Estimated by a model fitted to DFT

With surrogate r²SCAN+rVV10, we obtain for cubic rubidium calcium fluoride (110)/tetragonal calcium peroxide (001) a work of separation of 0.5 J/m².
Calculations on Pm-3m ScRh3(110) on R-3m NaInSe2(01-12) with surrogate r²SCAN+rVV10 (remark: this method failed a lab check: work of separation) yield a work of separation of 2 J/m².
Calculations on ZrSi2-type hafnium digermanide (010)/rhombohedral La2GeI2(0001) with surrogate r²SCAN+rVV10 (remark: this method failed a lab check: work of separation) yield a work of separation of 0.6 J/m².
With surrogate r²SCAN+rVV10, we obtain for hexagonal tungsten mononitride (10-10)/cubic lead titanate (110) (remark: this method failed a lab check: work of separation) a work of separation of 0.9 J/m².
Calculations on orthorhombic nickel monosilicide (001)/cubic zinc diselenide (100) with surrogate r²SCAN+rVV10 (remark: this method failed a lab check: work of separation) yield a work of separation of 1.4 J/m².
Calculations on cubic rhodium silicide (111)/hexagonal NdGa2(0001) with surrogate r²SCAN+rVV10 yield a work of separation of 3.4 J/m².
With surrogate r²SCAN+rVV10, we obtain for magnesium(0001) in contact with lanthanum scandate (010) (orthorhombic perovskite type) (remark: this method failed a lab check: a work of adhesion's change between two substrates) a work of separation of 1.5 J/m².
With surrogate r²SCAN+rVV10, we obtain for L12 ScRh3(100)/cubic copper tantalum sulfide (100) (remark: this method failed a lab check: work of separation) a work of separation of 1.9 J/m².